# Properties predicted by machine learning for known or invented materials (not calculations)

crystal, theory, interfacial energy γ [J/m²]
hafnium monosilicide deposited on AlGaN2(0001), ML-DFT-r2SCAN, 0.7